According to ML-r²SCAN+rVV10, Y2Sn3Bi in I4_1/amd, tetragonal has a V/N of 27.1 Å³/atom.
According to ML-HSE06+SOC, In0.9375Ga0.0625As0.625P0.375/In0.3125Ga0.6875Sb on InAs0.1875P0.8125(001) has a predicted band gap E_g of In0.9375Ga0.0625As0.625P0.375 of 0.70 eV.
At the ML-HSE06 hybrid DFT level, Cu7HfGeMo3O20 in P1, triclinic shows a magnetic moment of 0.001 μ_B/atom.
According to ML-r2SCAN meta-GGA, YSi4Ni10Ge2 in I4 has a longitudinal wave speed c_L of 6.11 km/s.